These calculated values have been blurred a little, so none is exact

compound; symmetry; case; theory; remark; result
elemental silicon-I; -; complex of Au on a lattice site and Fe at an interstitial site; approximate HSE06; -; binding energy (positive if they attract) (between neutral defects) 1.32 eV
bixbyite yttrium(III) oxide; -; complex of Y-site Ca and a vacant O site; approximate HSE06; -; binding energy (positive if they attract) (Ca_Y(-1) + v_O(0) → Ca_Y–v_O(-1)) -0.16 eV
theta-aluminium oxide; -; complex of O-site N and a vacant O site; approximate HSE06; a lower state of N_O–v_O(+2) may be missing; transition level above valence band (+2/+1) 1.54 eV
CuAu-I ordered InGaAs2; P-4m2; C on As's site next to Te on As's site, an ordered alloy; approximate HSE06; -; binding energy (positive if they attract) (C_As(-1) + Te_As(+1) → C_As–Te_As(0)) 0.75 eV
4H-carborundum; No. 186; complex of antisite C on the Si sublattice and a C interstitial; approximate HSE06; -; binding energy (positive if they attract) (C_Si(0) + C_i(+1) → C_Si–C_i(+1)) 3.9 eV
rhombohedral lanthanum aluminum oxide; -; migration of the Pd interstitial, net charge 0; approximate HSE06; -; migration barrier (in all three dimensions) 0.86 eV
indium gallium zinc oxide; No. 10; complex of O-site N and a vacant In site, long-range-ordered alloy; approximate HSE06; "N_O–v_In(+4) may not be converged; N_O(+5) may not be converged; the host may rearrange around v_In(0)"; binding energy (positive if they attract) (Fermi level at the valence band's top) 5.42 eV
β-gallia; No. 12; complex of O-site Cl and Ga-site Zn; approximate HSE06; -; binding energy (positive if they attract) (Cl_O(+1) + Zn_Ga(0) → Cl_O–Zn_Ga(+1)) 0.56 eV
alpha-germanium; -; divacancy (V2); approximate HSE06; -; binding energy (positive if they attract) (v_Ge(-1) + v_Ge(-1) → v_Ge–v_Ge(-2)) 1.34 eV
m-zirconium oxide; -; complex of O-site Cl and an O interstitial; approximate HSE06; -; transition level above valence band (-1/-2) 5.26 eV
cubic boron nitride; -; complex of N-site S and a vacant N site; approximate HSE06; "S_N–v_N can rearrange into a lower defect; v_N can rearrange into a lower defect"; binding energy (positive if they attract) (Fermi level at the valence band's top) -1.34 eV
bulk 2H-tungsten(IV) sulfide; -; migration of the Si interstitial, net charge 0; approximate HSE06; -; migration barrier (within the (0 0 1) plane) 0.79 eV
zinc-blende SiGe; F-43m; vacancy of Ge next to interstitial H, an ordered alloy; approximate HSE06; "v_Ge–H_i(-2) can rearrange into a lower defect; v_Ge(-1) can rearrange into a lower defect"; binding energy (positive if they attract) (v_Ge(-1) + H_i(-1) → v_Ge–H_i(-2)) 1.71 eV
β-Si3N4; P63/m; C on N's site next to O on N's site; approximate HSE06; -; binding energy (positive if they attract) (Fermi level at the valence band's top) -0.25 eV
ordered Hf0.5Zr0.5O2; No. 7; complex of Hf-site W and a vacant O site, long-range-ordered alloy; approximate HSE06; -; binding energy (positive if they attract) (W_Hf(0) + v_O(+2) → W_Hf–v_O(+2)) 0.27 eV
ZrSiO4; I41/amd; vacancy of O next to a vacancy of O; approximate HSE06; -; binding energy (positive if they attract) (Fermi level at the host's own trapped electron's level) -0.01 eV
cubic diamond (carbon); -; complex of B on a lattice site and H at an interstitial site; approximate HSE06; -; binding energy (positive if they attract) (B_C(-1) + H_i(-1) → B_C–H_i(-2)) -1.15 eV
cubic Sc2O3; Ia-3; Zr on Sc's site next to a vacancy of O; approximate HSE06; -; binding energy (positive if they attract) (Zr_Sc(+1) + v_O(+1) → Zr_Sc–v_O(+2)) -0.39 eV
wurtzite GaN; P63mc; C on Ga's site next to Fe on Ga's site; approximate HSE06; -; binding energy (positive if they attract) (C_Ga(+1) + Fe_Ga(0) → C_Ga–Fe_Ga(+1)) -0.38 eV
zinc blende gallium monoarsenide; No. 216; complex of As-site Se and H at an interstitial site; approximate HSE06; -; binding energy (positive if they attract) (between neutral defects) 1.99 eV
zinc blende gallium monophosphide; No. 216; vacant Ga site; approximate HSE06; v_Ga can rearrange into a lower defect; transition level below conduction band (-1/-2) 1.25 eV
hexagonal lanthanum(III) oxide; No. 164; complex of La-site Si and a vacant O site; approximate HSE06; -; transition level above valence band (-1/-2) 4.72 eV
polar orthorhombic hafnium dioxide; -; migration of the Zr interstitial, doubly positive, unpaired electrons: 2; approximate r2SCAN; "The search reached its limit of time before it had tried every likely hop, so a lower path is likelier than usual; r2SCAN's barrier changed by +0.51 eV from the smaller supercell to the larger, so it may not be converged in the cell's size; If the spin changes on the way, to 0 unpaired electrons, the barrier in r2SCAN could be as low as 2.00 eV; If the spin changes on the way, to 0 unpaired electrons, the barrier in HSE06 could be as low as 2.05 eV"; migration barrier (within the (0 1 0) plane) 2.83 eV
magnesium monoxide; No. 225; complex of Mg-site Ga and H at an interstitial site; approximate HSE06; -; binding energy (positive if they attract) (Ga_Mg(+1) + H_i(-1) → Ga_Mg–H_i(0)) 0.95 eV
orthorhombic yttrium(III) fluoride; -; migration of the H interstitial, singly positive; approximate HSE06; -; migration barrier (within the (0 1 0) plane) 0.69 eV
wurtzite AlN; P63mc; Be on Al's site next to Zn on Al's site; approximate HSE06; -; transition level below conduction band (+1/0) 5.72 eV
wurtzite ZnO; P63mc; vacancy of O next to interstitial H; approximate HSE06; the atom fills the vacancy; binding energy (positive if they attract) (between neutral defects) 0.78 eV
HfSiO4; I41/amd; P on Si's site next to Ti on Hf's site; approximate HSE06; -; binding energy (positive if they attract) (P_Si(+1) + Ti_Hf(-2) → P_Si–Ti_Hf(-1)) 0.84 eV
zinc-blende CdTe; F-43m; As on Te's site next to As on Te's site; approximate HSE06; the host may rearrange around As_Te(+1); binding energy (positive if they attract) (As_Te(+1) + As_Te(+1) → As_Te–As_Te(+2)) 1.29 eV
sinoite (disilicon dinitride oxide); -; nitrogen–silicon divacancy; approximate HSE06; "v_N–v_Si can rearrange into a lower defect; v_N(0) can rearrange into a lower defect; v_N can rearrange into a lower defect; v_Si can rearrange into a lower defect"; binding energy (positive if they attract) (between neutral defects) 4.41 eV
2H-molybdenum(IV) sulfide; No. 194; complex of S-site C and a vacant Mo site; approximate HSE06; C_S–v_Mo can rearrange into a lower defect; binding energy (positive if they attract) (C_S(0) + v_Mo(0) → C_S–v_Mo(0)) 2.62 eV
anatase titanium(IV) oxide; -; migration of the Be interstitial, doubly positive; approximate r2SCAN; -; migration barrier (in all three dimensions) 1.55 eV